Neural-network predictions for known or invented materials (not simulated directly):

Formula; Symmetry; Case; Functional; Remark; Result
InGaAs₂/a-Si₀.₈B₀.₂O₁.₁₆N₀.₅ interface; -; -; ML-r2SCAN with hybrid band edges; "a learned potential made the glass; this method failed a lab check"; electron barrier height 4.30 eV
Pd₃VCo₈; C2/m, monoclinic; -; ML-HSE06; -; estimated VBM–CBM gap 0.00 eV
Dy₂Cu(SeO₄)₂(TeO₃)₂; P1̄, triclinic; 300 K; ML-r²SCAN; -; kL (no isotope scattering) 2.23 W m-1 K-1
MnAs/c-BN (001); -; -; ML-r²SCAN; -; interfacial energy 4.87 J m-2
Cs₄Rb₆Li₅I₁₀Br₁₅; I4mm, tetragonal; -; ML-HSE06; -; estimated VBM–CBM gap 2.12 eV
(111̄)-oriented Ga₇LaCo₂ surface; C2/m, monoclinic; -; ML-r²SCAN; -; electron work function 3.94 eV
Zr₂Rh/Cd₂SeTe (001); -; -; ML-r²SCAN; -; interfacial energy -0.33 J m-2
Cu(001) on CaTiO3(100) (orthorhombic perovskite structure); -; -; ML-r2SCAN+rVV10 with HSE06 band edges; -; n-type Schottky barrier height 0.18 eV
double-layer Nb₂S; -; -; ML-r2SCAN+rVV10; this method failed a lab check; work of adhesion 0.554 J m-2
(101̄4)-oriented RbLaS₂ surface; R3̄m, rhombohedral; -; ML-r2SCAN+rVV10; -; valence band maximum below the vacuum level 4.77 eV
Ba₂CrH₆; P3̄m1, trigonal; -; ML-r²SCAN; -; ΔEf -0.43 eV atom⁻¹
solid solution of nitrogen in aluminum at a temperature of 450 K; -; -; ML-r²SCAN; -; grain boundary segregation free energy -0.39 eV